{"formula": "GePTe", "sg": "Pnna", "xc": "ML-r2SCAN+rVV10", "energy of zero-point lattice vibrations [meV/atom]": 35.1}
{"formula": "Mg(0001) (P6₃/mmc)/Bi₂SiO₅(110) (Cmc2₁) interface", "xc": "ML-r2SCAN+rVV10 with HSE06 band edges", "remark": "this method failed a lab check", "hole Schottky barrier [eV]": 3.27}
{"formula": "YCaF₅", "sg": "C2/c", "xc": "ML-r²SCAN", "phonon free energy Fph(298 K) [meV/atom]": 14}
{"formula": "ScPt5Si", "sg": "P4/mmm", "xc": "ML-r²SCAN", "localized surface plasmon resonance quality factor −ε1/ε2 at 633 nm": 0.00}
{"formula": "Lu₆As₂TeSe₃", "sg": "C2/m", "xc": "ML-r²SCAN", "smallest principal value of unscreened ħω_p [eV]": 3.05}
{"formula": "Hg₂AgBS₄", "sg": "I4̄", "xc": "ML-r²SCAN", "Debye temperature from the first moment of the phonon density of states [K]": 425}
{"formula": "Mg₃Sr₅Te₈", "sg": "Cc", "xc": "ML-r2SCAN and r2SCAN+rVV10", "birefringence Δn": 0.019}
{"formula": "GaAu₄", "sg": "P4/nbm", "case": "neutral Ga vacancy (V(Ga)), Ga-rich", "xc": "ML-r²SCAN", "unrelaxed formation energy E_f [eV]": 1.21}
{"formula": "ZnGeP₂(110) (I4̄2d) covered by MgF₂(110) (P4₂/mnm)", "xc": "ML-r2SCAN+rVV10", "interfacial dipole [eV]": -0.24}
{"formula": "Cd₂LuRb₂As₃", "sg": "P4̄", "xc": "ML-r²SCAN", "Eb (hole polaron) [meV]": 25.7}
{"formula": "CuTcPIrO₁₀", "sg": "P4̄2₁m", "case": "evaluated at temperature T = 300 K", "xc": "ML-r²SCAN", "ρc_v [MJ/(m³ K)]": 2.29}
{"formula": "Pb(001)–Zr-ended CaZrO₃(010) interface", "xc": "ML-r2SCAN+rVV10", "film–substrate separation [Å]": 2.58}